Machine-learning estimates, not calculations

* HfO2 (Pca21), Lu on Hf's site next to a vacancy of O: ML-estimated HSE06 binding energy E_b for Lu_Hf⁻ + V_O⁺ ⇌ (Lu_Hf–V_O)⁰ (positive if bound) 0.51 eV